Surrogate-model predictions

Task: estimate the ML-HSE06 result for Ca on Ga's site next to W on In's site in InGaZnO4 (P2/m) (an ordered alloy).
Answer: binding energy of the complex (neutral defects, > 0 is attractive) 2.87 eV

Task: estimate the ML-HSE06 result for a defect pair of a Fe interstitial and Ta substituting for Al (Fe<sub>i</sub>–Ta<sub>Al</sub>) in AlN.
Answer: binding energy of the complex (neutral defects, > 0 is attractive) 0.99 eV

Q: What does estimated HSE06 give for a defect pair of substitutional Zn and substitutional Al (Zn<sub>Ge</sub>–Al<sub>Ge</sub>) in Ge?
A: The binding energy of the complex (Al<sub>Ge</sub><sup>-</sup> + Zn<sub>Ge</sub><sup>2-</sup> + h⁺ ⇌ (Al<sub>Ge</sub>-Zn<sub>Ge</sub>)<sup>2-</sup>, > 0 is attractive) is -0.41 eV.

Task: estimate the ML-estimated HSE06 result for Ti on Hf's site next to interstitial Be in HfO2 (Pca21).
Answer: binding energy of the complex (Ti<sub>Hf</sub><sup>-</sup> + Be<sub>i</sub><sup>2+</sup> ⇌ (Ti<sub>Hf</sub>-Be<sub>i</sub>)<sup>+</sup>, > 0 is attractive) 0.96 eV

Q: What does ML-HSE06 give for B on C's site next to Pd on Si's site in 3C-SiC (F-43m)?
A: The binding energy of the complex (neutral defects, > 0 is attractive) is 1.54 eV.

Task: estimate the surrogate HSE06 result for a defect pair of a C interstitial and K substituting for Ga (C<sub>i</sub>–K<sub>Ga</sub>) in GaN.
Answer: binding energy of the complex (K<sub>Ga</sub><sup>2-</sup> + C<sub>i</sub><sup>+</sup> ⇌ (K<sub>Ga</sub>-C<sub>i</sub>)<sup>-</sup>, > 0 is attractive) 1.8 eV

Task: estimate the ML-predicted HSE06 result for a defect pair of a Ni interstitial and a Ni interstitial (Ni<sub>i</sub>–Ni<sub>i</sub>) in beta-Ga<sub>2</sub>O<sub>3</sub>.
Answer: binding energy of the complex (Ni<sub>i</sub><sup>+</sup> + Ni<sub>i</sub><sup>2+</sup> ⇌ (Ni<sub>i</sub>-Ni<sub>i</sub>)<sup>3+</sup>, > 0 is attractive) -0.8 eV

Q: What does ML-HSE06 give for a defect pair of a Cl interstitial and Ge substituting for Al (Cl<sub>i</sub>–Ge<sub>Al</sub>) in sapphire (Al<sub>2</sub>O<sub>3</sub>)?
A: The binding energy of the complex (E<sub>F</sub> at the VBM, > 0 is attractive) is -0.72 eV.

Q: What does estimated HSE06 give for a defect pair of Be substituting for Si and Al substituting for Si (Be<sub>Si</sub>–Al<sub>Si</sub>) in hafnon (HfSiO<sub>4</sub>)?
A: The binding energy of the complex (Al<sub>Si</sub><sup>-</sup> + Be<sub>Si</sub><sup>2-</sup> ⇌ (Al<sub>Si</sub>-Be<sub>Si</sub>)<sup>3-</sup>, > 0 is attractive) is -0.69 eV.

Q: What does surrogate HSE06 give for a defect pair of a Mn interstitial and Si substituting for S (Mn<sub>i</sub>–Si<sub>S</sub>) in 2H-WS<sub>2</sub>?
A: The binding energy of the complex (Si<sub>S</sub><sup>2-</sup> + Mn<sub>i</sub><sup>+</sup> ⇌ (Si<sub>S</sub>-Mn<sub>i</sub>)<sup>-</sup>, > 0 is attractive) is 1.72 eV.

Task: estimate the ML-estimated HSE06 result for N on O's site next to interstitial Cl in hexagonal La2O3 (P-3m1).
Answer: binding energy of the complex (N<sub>O</sub><sup>-</sup> + Cl<sub>i</sub><sup>+</sup> ⇌ (N<sub>O</sub>-Cl<sub>i</sub>)<sup>0</sup>, > 0 is attractive) 0.96 eV

Q: What does ML-estimated HSE06 give for Cl on C's site next to Ga on C's site in C (Fd-3m)?
A: The binding energy of the complex (neutral defects, > 0 is attractive) is 5.21 eV.

Task: estimate the ML-HSE06 result for a defect pair of a H interstitial and Li substituting for Si (H<sub>i</sub>–Li<sub>Si</sub>) in Si<sub>2</sub>N<sub>2</sub>O (Cmc2<sub>1</sub>).
Answer: binding energy of the complex (Li<sub>Si</sub><sup>0</sup> + H<sub>i</sub><sup>+</sup> ⇌ (Li<sub>Si</sub>-H<sub>i</sub>)<sup>+</sup>, > 0 is attractive) 1.57 eV

Task: estimate the estimated HSE06 result for a defect pair of S substituting for P and F substituting for P (S<sub>P</sub>–F<sub>P</sub>) in InP.
Answer: binding energy of the complex (E<sub>F</sub> at the CBM, > 0 is attractive) 0.5 eV

Q: What does surrogate HSE06 give for a defect pair of a Cl interstitial and substitutional Pt (Cl<sub>i</sub>–Pt<sub>Si</sub>) in Si?
A: The binding energy of the complex (Pt<sub>Si</sub><sup>-</sup> + Cl<sub>i</sub><sup>+</sup> ⇌ (Pt<sub>Si</sub>-Cl<sub>i</sub>)<sup>0</sup>, > 0 is attractive) is 1.23 eV.

Q: What does surrogate HSE06 give for a defect pair of W substituting for Zr and Hf substituting for Zr (W<sub>Zr</sub>–Hf<sub>Zr</sub>) in monoclinic ZrO<sub>2</sub> (P2<sub>1</sub>/c)?
A: The binding energy of the complex (E<sub>F</sub> at midgap, > 0 is attractive) is 0.05 eV.